The ML-estimated bulk modulus of Ti$_{3}$Si$_{0.17}$Ge$_{0.83}$C$_{2}$ has a value of 170 GPa.
The ML-estimated bulk modulus of CaNbSb12Mo5 has a value of 90 GPa.